# Estimates from a network trained on simulations for known or invented materials

- melt-quenched amorphous Sn30.1Zn4.9O65: ML-r2SCAN+rVV10 (remark: a learned potential made the glass) mean coordination of the cations 5.70
- amorphous Zn75N25 oxide: ML-r2SCAN+rVV10 (remark: a learned potential made the glass) mean coordination of the cations 4.18